Estimates, from a fitted model

For each compound: ML-estimated Young's modulus E [GPa]; ML-estimated formation enthalpy [eV/atom]; ML-estimated highest phonon frequency ω_max [wavenumbers]; ML-estimated Debye temperature Θ_D [K]
Mn3Mo = 215 -0.04 290 421
La0.1Dy2.9NbO7 = 196 -3.64 850 434
TmO2 = 204 -3.43 790 418
K2.25Rb0.75Bi2Cl9 = 19.5 -1.56 270 160
Co13Zn126 [P63/mmc] = 120 -0.11 250 323
Ca11P19 = 92 -0.98 460 422
Sn3RuS8 = 66 -0.49 390 268
ZrGdAs = 122 -1.17 220 272
Cu2Ge2Nd = 141 -0.57 270 346
Gd3As2 = 91 -1.39 190 230
TmAl3B3 = 202 -0.43 810 564
Eu0.9Ba0.1O [Fm-3m] = 127 -3.13 280 334
Ca(NGe)2 = 138 -0.57 660 442
Ta2AsRu = 253 -0.50 290 285
Nd3S5 = 97 -2.32 320 305
Ir0.9Ru0.1 = 524 0.00 200 405